Calculated results with some random noise added

{"formula": "hexagonal La2O3", "case": "first-neighbour pair formed by the Sr_La substitutional defect and Si substituting for La", "xc": "approximate HSE06", "binding energy (positive if they attract) (Si_La(+1) + Sr_La(-1) → Si_La–Sr_La(0)) [eV]": 0.32}
{"formula": "GaSb", "case": "interstitial Mn atom in charge state +1, zinc-blende, unpaired electrons: 4", "xc": "approximate r2SCAN", "activation energy for migration (in all three dimensions) [eV]": 0.34}